Estimates, from a fitted model

The ML-estimated elastic constant C33 of H<sub>10</sub>TeO<sub>8</sub> has a value of 70 GPa.